# Machine-learning estimates for materials that may not exist (not simulated directly)

compound & symmetry & method & max. phonon frequency [cm⁻¹] \\
\hline
Sr$_5$N$_2$S$_2$ & C2/m & ML-r2SCAN+rVV10 & 443 \\
Na$_3$TaO$_3$S & R3c & ML-r²SCAN & 894 \\
Co$_2$Al$_4$Si$_5$O$_{18}$ & Cccm & ML-r2SCAN+U & 1213 \\
Sr$_2$MgH$_6$ & P-3m1 & ML-r²SCAN & 1343 \\
Fe$_6$ReO$_3$F$_{13}$ & C2/m & ML-r2SCAN+U & 775 \\
RbNaHgSnTe$_4$ & C2 & ML-r²SCAN & 202 \\
BaTaNbO$_6$ & I-4 & ML-r²SCAN & 875 \\
Au$_3$Sb & Pmmn & ML-r²SCAN & 144 \\
ordered Mg$_{0.5}$Zn$_{0.5}$Se & Pmc2$_1$ & ML-r²SCAN & 332 \\
Na3PO4 & Pmn21 & ML-r²SCAN & 1104 \\
YPtGe & Pnma & ML-r²SCAN & 235 \\
BiAl3(ScO3)4 & #155 & ML-r²SCAN & 774 \\
GaCr$_4$Se$_8$ & F-43m & ML-r²SCAN & 284 \\
SrNiO2 & C2/m & ML-r²SCAN & 646 \\
AuOBr & P21 & ML-r2SCAN+rVV10 & 673 \\
Ca$_4$PdO$_6$ & R-3c & ML-r²SCAN & 626 \\
RhO(OH) & Pnma & ML-r2SCAN+U & 2528 \\
AgZn$_2$GaSe$_2$O$_2$ & Cm & ML-r2SCAN+rVV10 & 637 \\
AlMo4Se8 & F-43m & ML-r²SCAN & 372 \\
MgCoMoO$_4$ & P2$_1$ & ML-r2SCAN+U & 720 \\
Ca$_6$CuPt$_2$N$_6$ & P-1 & ML-r²SCAN & 745 \\
Na$_2$ZnCl$_4$ & Pbam & ML-r²SCAN & 287 \\
Rb$_2$Ba$_2$(CO$_3$)$_3$ & R3 & ML-r²SCAN & 1528 \\
BiSI & P3m1 & ML-r2SCAN+rVV10 & 277 \\
half-Heusler LiGaSi & - & ML-r²SCAN & 394 \\
TlIn2CuC2O2 & C2/m & ML-r²SCAN & 1606 \\
CaPdAg$_2$ & Cmcm & ML-r²SCAN & 200 \\
As$_3$W$_4$N$_2$O$_{15}$ & C2/c & ML-r2SCAN+U & 1137 \\
Al$_{12}$In$_3$Sb$_2$Te$_3$Se$_{21}$ & P1 & ML-r²SCAN & 425 \\
KDyP4O12 & C2/c & ML-r²SCAN & 1356 \\
Ti$_2$Cu$_4$Ni$_4$As$_3$Ir$_3$ & I4/mmm & ML-r²SCAN & 313 \\
ScBr3 & C2/m & ML-r2SCAN+rVV10 & 312 \\